{"formula": "hexagonal La2 Pd6 Si3", "sg": "#189", "xc": "ML-DFT-r2SCAN", "elastic constant (C11) [GPa]": 175}